# Surrogate-model predictions for possibly hypothetical materials (not calculations)

ML-r2SCAN+rVV10 run on Zn2Ge2AsP3 in P3 finished: Young's modulus = 131 GPa